Properties predicted by machine learning for possibly hypothetical materials:

| Crystal | Symmetry | Case | Functional | Remark | Result |
|---|---|---|---|---|---|
| ML α-In2Se3 (tetrahedral In down)/Ca2N | - | - | ML-r²SCAN+rVV10 with HSE06 band edges | this method failed a lab check | Schottky barrier height for electrons 0.28 eV |
| Ni3Si on BP(001) | - | - | ML-DFT-r2SCAN | - | γ_int 1.33 J/m² |
| Cu2ScB2 | Fddd | one boron and one copper atom with their lattice sites swapped, charge: 0 | ML-DFT-r2SCAN | - | formation energy of a close antisite pair 1.77 eV |
| Sr2SnS4(100) grown on tetragonal ZrO2(001) | - | - | ML-r²SCAN+rVV10 with HSE06 band edges | - | valence-band offset (Sr2SnS4 minus ZrO2) 2.10 eV |
| GaPtNi6 | P4/mmm | - | ML-DFT-HSE06 | - | estimated electronic band gap 0.00 eV |
| Li2CrZn | I41md | - | ML-DFT-PBEsol | - | bulk resistivity at room temperature 35.5 μΩ cm |
| (1 0 -1) Co3Ba5 surface | C2/m | - | an ML model of the study of adsorption in HSE06 (starting from r²SCAN's structures) | - | adsorption energy E_ads of H at the HSE06 level -0.68 eV |
| C14H18MgO12S2 | P-1 | - | ML-r²SCAN+rVV10 | - | estimated electronic band gap 3.04 eV |
| bilayer CrAgAs2Se6 | - | - | ML-r²SCAN+rVV10 | this method failed a lab check | work of separation 0.298 J/m² |
| KCuZrTe3 | Cmcm | - | ML-r²SCAN+rVV10 | - | Drude plasma energy ħΩ_p 0.43 eV |
| Tl3CeF7 | Cm | - | ML-DFT-r2SCAN | - | estimated electronic band gap 1.66 eV |
| RhHf2AsO8 | C2 | - | ML-DFT-r2SCAN | - | ΔH_f -2.40 eV atom⁻¹ |
| CdAg2GeTe2Se2 | C2 | substitutional Al on the Ge site | ML-r²SCAN+rVV10 with HSE06 band edges | further charges may be stable | acceptor level (0/−) above E_v 0.03 eV |
| junction between BaZrxGe1−xO3 (x = 0.25) and KTaxNb1−xO3 (x = 0.75), pseudomorphic on PbTiO3(001) | - | - | an ML model of a dielectric-dependent hybrid with spin–orbit coupling | this method failed a lab check | valence-band offset (BaZr0.25Ge0.75O3 minus KTa0.75Nb0.25O3) 0.19 eV |
| junction between β-Al0.25In0.5Ga1.25O3 and β-Ga2O3, pseudomorphic on β-Al0.75In0.5Ga0.75O3(−201) | - | - | an ML model of a dielectric-dependent hybrid with spin–orbit coupling | this method failed a lab check | conduction-band offset (β-Ga2O3 minus β-Al0.25In0.5Ga1.25O3) -0.11 eV |
| Tl3Si26 | P3m1 | (11-20) surface | ML-r²SCAN+rVV10 | - | vacuum work function 4.63 eV |
| In0.875Ga0.125P/Cd0.25Mg0.75Se on InP(110) | - | - | ML-HSE06 with spin–orbit coupling | this method failed a lab check | conduction-band offset (Cd0.25Mg0.75Se minus In0.875Ga0.125P) 0.48 eV |
| amorphous S56La28Sn16 oxide | - | - | ML-r²SCAN+rVV10 | a learned potential made the glass | Young's modulus 51.2 GPa |
| CaO(100) grown on InP(110) | - | - | ML-r²SCAN+rVV10 with HSE06 band edges | - | valence-band offset (CaO minus InP) -1.46 eV |
| KAu2Cd3 | C2/m | - | ML-DFT-r2SCAN | - | bulk resistivity at room temperature 24.9 μΩ cm |
| R-3m GeSb2Te4(0001) on Fm-3m LiCl(100) | - | - | ML-r²SCAN+rVV10 with HSE06 band edges | - | valence-band offset (GeSb2Te4 minus LiCl) 3.31 eV |
| Li2PaF6 | P42/mnm | neutral Li vacancy, Li-rich | ML-r²SCAN+rVV10 | - | formation enthalpy 2.61 eV |
| RbScSe2O6 | R-3m | vacancy-mediated Rb self-diffusion, ion charge: 2, path: the easiest | ML-r²SCAN on a learned potential's paths | - | migration energy ΔE_m 0.94 eV |
| ScSbO3 | R3m | Sc vacancy, in the growth that favours it most | ML-r²SCAN+rVV10 with HSE06 band edges | further charges may be stable | formation energy for E_F in the middle of the band gap 1.92 eV |